Estimated by a model fitted to DFT

tetragonal ScPO₄(110) covered by tetragonal Ti₅Te₄(110) by estimated r²SCAN+rVV10 (remark: this method failed a lab check: work of separation) -> ideal work of separation 0.42 J m-2
β-WP₂(111) covered by trigonal TiTe₂(0001) by estimated r²SCAN+rVV10 -> ideal work of separation 0.64 J m-2
P-62m TaN(10-10) on Fm-3m LaP(100) by estimated r²SCAN+rVV10 (remark: this method failed a lab check: work of separation) -> ideal work of separation 2.3 J m-2
trigonal GeO₂(011̄1) covered by cubic C(110) by estimated r²SCAN+rVV10 -> ideal work of separation 1.51 J m-2
cubic Mg₃NF₃(100) covered by orthorhombic SrNbO₃(010) by estimated r²SCAN+rVV10 (remark: this method failed a lab check: work of separation) -> ideal work of separation 2.91 J m-2
hexagonal WS₂(0001) covered by cubic Xe(110) by estimated r²SCAN+rVV10 -> ideal work of separation 0.12 J m-2
I4/mcm Hf2Ge(112) on P63/mmc Ti2AlN(0001) by estimated r²SCAN+rVV10 -> ideal work of separation 3.9 J m-2
hexagonal PdTe(101̄1) covered by cubic LaS(100) by estimated r²SCAN+rVV10 -> ideal work of separation 1.61 J m-2
AuCu3-type TmIn₃(100) covered by cubic V₃Si(110) by estimated r²SCAN+rVV10 -> ideal work of separation 3.34 J m-2
P63/mmc K3P(0001) on P63/mmc MoS2(0001) by estimated r²SCAN+rVV10 -> ideal work of separation 0.51 J m-2
rhombohedral ZnSnF₆(011̄2) covered by C49 ZrSi₂(001) by estimated r²SCAN+rVV10 (remark: this method failed a lab check: work of separation) -> ideal work of separation 0.9 J m-2
trigonal HfS₂(0001) covered by tetragonal Co₂B(211) by estimated r²SCAN+rVV10 (remark: this method failed a lab check: work of separation) -> ideal work of separation 0.86 J m-2
Tl(0001) on BN(110) (zinc blende type) by estimated r²SCAN+rVV10 (remark: this method failed its lab check) -> ideal work of separation 0.74 J m-2
cubic Gd₂O₃(110) covered by perovskite GdGaO₃(100) by estimated r²SCAN+rVV10 -> ideal work of separation 1.26 J m-2
antiperovskite Sr₃BiN(100) covered by tetragonal InGaSb₂(100) [zincblende (110)] by estimated r²SCAN+rVV10 -> ideal work of separation 0.98 J m-2
orthorhombic BaZnOS(010) covered by hexagonal Nb₂AlC(0001) by estimated r²SCAN+rVV10 (remark: this method failed a lab check: work of separation) -> ideal work of separation 1.77 J m-2
Fm-3m CaO(100) on Pm-3m K3OI(100) by estimated r²SCAN+rVV10 -> ideal work of separation 0.52 J m-2
cubic ZrO₂(110) covered by A15 Cr₃Si(110) by estimated r²SCAN+rVV10 (remark: this method failed a lab check: work of separation) -> ideal work of separation 3.12 J m-2
I-4 ZnAl2Se4(100) on I4mm BaSrTi2O6(110) [perovskite (100)] by estimated r²SCAN+rVV10 -> ideal work of separation 0.4 J m-2
CsCl-type YbIn(111) covered by 413 MAX phase AlTi₄N₃(0001) by estimated r²SCAN+rVV10 -> ideal work of separation 2.98 J m-2
hexagonal LaZn₅(101̄0) covered by α-Ga(111) by estimated r²SCAN+rVV10 -> ideal work of separation 2.32 J m-2
Pm-3n Mo3Si(111) on P4/mmm CuAu(001) by estimated r²SCAN+rVV10 -> ideal work of separation 3.94 J m-2
Cu(001) on TiAl-ended Ti3AlN(001) (antiperovskite structure) by estimated r²SCAN+rVV10 (remark: this method has passed no lab check, and failed one on pairs that react) -> ideal work of separation 3.1 J m-2
R-3c LaCuO3(01-12) on I41/a CaZnF4(001) by estimated r²SCAN+rVV10 (remark: this method failed a lab check: work of separation) -> ideal work of separation 1.36 J m-2